Q: What does ML-r2SCAN meta-GGA give for La4Cu4O4PtS3 (P4mm)?
A: The largest harvesting figure is 0.98 GPa.